Calculated results with some random noise added

approximate HSE06 run on α-Al2O3 [R-3c], C on Al's site next to interstitial H (remark: C_Al–H_i(-4) can rearrange into a lower defect; some electrons of C_Al–H_i(-4) may be the host's own; C_Al–H_i(-4) may not be converged; the host may rearrange around C_Al–H_i(-3)) finished: E_C − ε(-3/-4) = 0.93 eV
approximate HSE06 run on monoclinic HfO2, Al_Hf-Li_i complex (remark: some electrons of Al_Hf–Li_i(-1) may be the host's own; some electrons of Li_i(-1) may be the host's own) finished: binding energy (Fermi level at the conduction band's bottom) = 0.86 eV
approximate HSE06 run on c-Si, Au_Si-Ga_Si pair finished: 0/-1 level, VBM-referenced = 0.74 eV
approximate HSE06 run on hexagonal GaN, Sc on the Ga site paired with a N interstitial finished: charge-conserving binding energy for Sc_Ga(0) + N_i(+1) → Sc_Ga–N_i(+1) = 0.12 eV
approximate HSE06 run on 3C-SiC, one Al atom in place of a host Si atom adjacent to the V_C defect finished: binding energy (positive if they attract) (Al_Si(-1) + v_C(+2) → Al_Si–v_C(+1)) = 1.45 eV
approximate HSE06 run on monoclinic ZrO2, single Hf atom replacing Zr paired with N on the O sublattice at nearest-neighbour distance finished: transition level above valence band (+4/+2) = 1.81 eV
approximate HSE06 run on β-Ga2O3 [C2/m], S_O-V_Ga complex (remark: S_O–v_Ga can rearrange into a lower defect) finished: ε(0/-1) above the valence band maximum = 2.97 eV
approximate HSE06 run on wurtzite AlN, C_N-Ga_Al complex (remark: C_N–Ga_Al(+5) may not be converged) finished: E_C − ε(+5/+1) = 5.16 eV
approximate HSE06 run on rutile TiO2, Al substituting for Ti in the first coordination shell of the O monovacancy (remark: sensitive to the host's soft mode) finished: complex binding energy for total charge +1 = 0.03 eV
approximate HSE06 run on Hf0.5Zr0.5O2 in hafnia's polar orthorhombic form, with Hf and Zr in alternate (001) planes, V_Hf-V_O complex (remark: v_Hf–v_O(-4) may not be converged; v_Hf can rearrange into a lower defect) finished: pair binding energy at total charge -4 = -0.26 eV
approximate HSE06 run on β-Si3N4, H_i interstitial beside a vacant silicon site (remark: the host may rearrange around v_Si–H_i(+1); the host may rearrange around v_Si–H_i(0)) finished: +1/0 thermodynamic level (from VBM) = -0.26 eV
approximate HSE06 run on α-quartz SiO2, complex of a vacant O site and a V_Si vacancy (remark: a lower state of v_O–v_Si(+2) may be missing; v_O–v_Si(+2) may not be converged) finished: binding energy (positive if they attract) (v_O(+2) + v_Si(0) → v_O–v_Si(+2)) = 3.59 eV